Rough figures, taken from calculations and perturbed at random

## ZnS (F-43m), Ni hopping via vacancies, zinc-blende, on Zn's site, paired with a vacancy of Zn, charge -2, unpaired electrons: 2
approximate r2SCAN results
migration barrier (in all three dimensions): 1.26 eV

## LiTaO3, F interstitial, q = +1, rhombohedral
approximate r2SCAN results
remark: The r2SCAN search in 80 sites also met a path whose top is at only about 2.2 eV; At the highest saddle the closed shell isn't the lowest electronic state
energy barrier for diffusion (excluding formation) (in all three dimensions): 2.44 eV

## Al2O3 (R-3c), Ge interstitial [0], corundum
approximate HSE06 results
migration enthalpy (within the (0 0 1) plane): 1.37 eV

## Y3Al5O12, interstitially diffusing Pd in charge state 0, garnet
approximate HSE06 results
energy barrier for diffusion (excluding formation) (in all three dimensions): 0.31 eV

## Ag (Fm-3m), vacancy-mediated In diffusion, fcc, on Ag's site, paired with a vacancy of Ag
approximate r2SCAN results
migration enthalpy (in all three dimensions): 0.5 eV

## HfO2, P(i) in the +5 charge state, polar orthorhombic
approximate r2SCAN results
long-range migration barrier (along [0 0 1]): 1.77 eV

## rhombohedral YOF, interstitial Mg atom with charge +2
approximate HSE06 results
remark: The lowest form's or the saddle's largest moves, in the smaller cell and then in HSE06, add up to over 0.8 Å, so HSE06's value is less sure
migration barrier (in all three dimensions): 3.28 eV

## wurtzite AlN, Sb on interstitial sites in charge state -1
approximate r2SCAN results
remark: r2SCAN's barrier changed by +0.52 eV from the smaller supercell to the larger, so it may not be converged in the cell's size
migration enthalpy (within the (0 0 1) plane): 1.99 eV

## ZnTe, Zr_int [+2], zinc-blende, unpaired electrons: 2
approximate r2SCAN results
remark: The search reached its limit of time before it had tried every likely hop, so a lower path is likelier than usual; If the spin changes on the way, to 0 unpaired electrons, the barrier in r2SCAN could be as low as 1.25 eV
rate-limiting migration barrier (in all three dimensions): 1.42 eV

## BAs (F-43m), Ge_i, q = 0, zinc-blende
approximate HSE06 results
migration enthalpy (in all three dimensions): 2.4 eV

## ZrO2 (P21/c), N migration by the interstitial mechanism, monoclinic, charge -3
approximate r2SCAN results
remark: The r2SCAN search in 96 sites also met a path whose top is at only about 1.2 eV
migration barrier (within the (1 0 0) plane): 2.5 eV

## Mo, Al_Mo bound to a nearest-neighbour Mo vacancy, bcc
approximate r2SCAN results
migration energy (in all three dimensions): 1.53 eV